README: all listed values are machine-learned estimates of what the stated method would give and should not be cited as calculations or measurements. Some random noise has been added.

For Sb<sub>O</sub>–Ni<sub>i</sub> in hafnon (hafnium silicate), the ML-predicted HSE06 E<sub>b</sub> for neutral defects (positive = bound) is about 4.7 eV.
The ML-predicted r²SCAN data give the relaxed work of adhesion for Os(0001) on delafossite-structured PdCoO₂(011̄2) with 0.75 ML of nitrogen where the two meet (remark: not checked against measurements) as 0.0 J m⁻².
The value we adopt for the ML-predicted HSE06 total cluster binding energy of a vacancy decorated with two Te and one Bi on adjacent substitutional sites in diamond-cubic Ge (Fd-3m) (remark: all defects neutral) is 6.8 eV.
The ML-predicted r²SCAN+rVV10 data give the relaxed interfacial work of separation for the Cu(001)/TiSi-terminated Mn5Si3-structured Ti₅Si₃(101̄1) interface after the addition of 2.5 oxygen atoms per square nanometre (remark: this method has passed no lab check, and failed one on pairs that react) as about 2.6 J m⁻².
With ML-predicted HSE06, the binding energy of the added interstitial for α-Ge containing a single zirconium interstitial attached to the P4V complex (remark: all defects neutral) is about 2.6 eV.
In the case of Fe(110) deposited over 3.6e14 atoms/cm² of nitrogen on Al-terminated γ-LiAlO2-structured LiAlO₂(101) (remark: this method failed a lab check: a work of adhesion's change between two substrates), the relaxed separation work from ML-predicted r²SCAN+rVV10 is about 1.7 J m⁻².
For the Ir(001)/bixbyite-structured Y₂O₃(110) stack with 1.1e15 boron atoms per square centimetre between the layers (remark: this method failed a lab check: a work of adhesion's change between two substrates), the ML-predicted r²SCAN+rVV10 relaxed interfacial work of separation is 2.05 J m⁻².
Next is the Be_Si substitutional defect at the junction of ScPd₂Ga and Si(001) (remark: an idealized interface), where ML-predicted r²SCAN puts the bulk-to-interface transfer energy (dopant energy at the best interface site minus that in the semiconductor) at -1.9 eV.
The interface segregation energy that ML-predicted r²SCAN assigns to the Cl_i defect at the Si(001) face beneath a layer of YGa₆ (remark: an idealized interface) is -2.2 eV.
For the complex binding energy for neutral defects (positive if bound) of the Cr_Hf–V_Hf center in monoclinic hafnia, ML-predicted HSE06 yields about 2.4 eV.
Going by ML-predicted HSE06, the pairing energy (energy released on pairing) for neutral defects for a complex of niobium in an interstitial position and a vacancy on the oxygen sublattice in monoclinic zirconium dioxide should be about 1.0 eV.
Density functional theory with ML-predicted HSE06 puts the binding energy (positive if they attract) (between neutral defects) for a Pd–Zn defect pair (Pd_Ge–Zn_i) in germanium at 2.8 eV.
Entry for Na on Si's site next to Zr on Si's site in zinc-blende SiGe (F-43m, an ordered alloy): ML-predicted HSE06 pair binding energy (neutral defects, positive if bound) = 2.0 eV.
The ML-predicted HSE06 number for the total binding energy (neutral cluster relative to all its separate neutral parts, positive if bound) of a vacancy whose nearest neighbours include two In and one Si in α-Ge is about 1.9 eV.
With ML-predicted r²SCAN, the segregation energy (energy change on moving the dopant from inside the semiconductor to its most stable interface site) for a single nitrogen atom replacing Ge at the Ge(111) face beneath a layer of ScGe (remark: an idealized interface) is about -3.17 eV.
In ML-predicted r²SCAN, the work of separation after relaxation associated with Au(001) on zircon-structured HfSiO₄(100) with a sheet density of 2.6e14 chromium atoms per cm² where the two meet (remark: not checked against measurements) is 0.8 J m⁻².
For reference, the ML-predicted HSE06 binding energy (positive if bound) for neutral defects for silver substituting for germanium paired with sodium substituting for silicon in zinc blende SiGe (ordered alloy structure) is 1.59 eV.
Our ML-predicted r²SCAN+rVV10 estimate of the impurity-modified work of separation for the Sr(001)/litharge-structured SnO(001) junction incorporating chlorine at an areal density of 10.4 nm^-2 (remark: this method failed a lab check: a work of adhesion's change between two substrates) is 0.47 J m⁻².
